Ca6Ag2As3P3Au7 (Pmn21) by ML-r2SCAN meta-GGA → Young's modulus 81 GPa
GaAgPt4 (P4/mmm) by ML-r2SCAN meta-GGA → Young's modulus 164 GPa
InSr2Ba2 (I4/mmm) by ML-r2SCAN meta-GGA → Young's modulus 21.3 GPa
Zr5Sn3Pd (P63/mcm) by ML-r2SCAN meta-GGA → Young's modulus 156 GPa